We used a machine-learned model to estimate what the named method would give for every value below; these are not calculations or measurements. Some random noise has been added.

For the (Pd(i) + Sc(i)) complex in Si2N2O (Cmc21, no. 36), we find the ML-predicted HSE06 hybrid DFT binding energy (positive if they attract) (between neutral defects) to be 2.1 eV.
The predicted total complex binding energy (summed formation energies of the neutral constituents minus that of the neutral cluster) for the Mg2GeV complex in diamond cubic Si (Fd-3m), using ML-predicted HSE06 hybrid DFT, is 4.88 eV.
Result for an interface between La5Si3 (relaxed from COD 1531377) and Ge(100) containing boron substituting for Ge (remark: an idealized interface), ML-predicted r2SCAN meta-GGA level, segregation energy (energy change on moving the dopant from inside the semiconductor to its most stable interface site): about -0.5 eV.
Here the segregation energy per atom (most stable interface position minus a position inside the semiconductor) for a substitutional bismuth atom at the plane of contact between Sn0.6Zn0.4O1.6 and Si(100) (remark: an idealized interface; a learned potential made the glass) is given by ML-predicted r2SCAN meta-GGA as -1.8 eV.
If ML-predicted HSE06 hybrid DFT is used for Fe_Si-O_Ge in zinc-blende Si0.5Ge0.5 (chemically ordered alloy), the resulting pair binding energy (> 0 is attractive) for neutral defects is 1.62 eV.
System: the vanadium interstitial at the SiGe(110) face beneath a layer of CoSi2 (remark: an idealized interface); functional: ML-predicted r2SCAN meta-GGA; segregation energy: -2.9 eV.
As for substitutional tin on the Ge site placed at the Fe (bcc)-on-Ge(110) interface (remark: an idealized interface), the segregation energy per dopant atom with ML-predicted r2SCAN meta-GGA comes out at 0.03 eV.
System: an interstitial boron atom at the interface of SiGe(100) with an overlayer of Mg (hcp) (remark: an idealized interface); functional: ML-predicted r2SCAN meta-GGA; segregation energy (energy change on moving the dopant from inside the semiconductor to its most stable interface site): -3.6 eV.
For beryllium on a host lattice site where Zr5Te4 meets Si(110) (remark: an idealized interface), the segregation energy expected from ML-predicted r2SCAN meta-GGA is about -1.90 eV.
Entry for the Co–Zr complex (Co_{Sn}–Zr_{Sn}) in α-stannous oxide (P4/nmm, No. 129): ML-predicted HSE06 hybrid DFT binding energy for neutral defects (energy cost of separating the pair) = 0.4 eV.
For the pair binding energy (neutral pair from neutral constituents, energy cost of separating the pair) for the vacancy-Ta pair (VIn–TaIn) in ZnGaInO$_4$ (P2/m, no. 10, ordered alloy phase), the ML-predicted HSE06 hybrid DFT value is 4.27 eV.
Modelling As on O's site next to P on O's site in rutile SnO2 (P42/mnm) with ML-predicted HSE06 hybrid DFT, one finds that the complex binding energy for neutral pair from neutral constituents (isolated defects minus complex) is 1.1 eV.
The value we adopt for the ML-predicted r2SCAN meta-GGA relaxed interfacial work of separation of CoAl(110) on ε-TaN-type TaN(11-20) with fluorine impurities at 1.4e15 cm⁻² where the two meet (remark: not checked against measurements) is about 0.03 J/m^2.
Modelling F on O's site next to interstitial Ag in monoclinic HfO2 (P21/c) with ML-predicted HSE06 hybrid DFT, one finds that the association energy (neutral defects, energy released on pairing) is about 0.72 eV.
For a system consisting of Au(111) on TiO2-terminated SrTiO3(001) with 12.1 atoms/nm² of magnesium trapped beneath the film (remark: this method failed a lab check: a work of adhesion's change between two substrates), the ML-predicted r2SCAN+rVV10 relaxed separation energy per unit area is about 1.49 J/m^2.
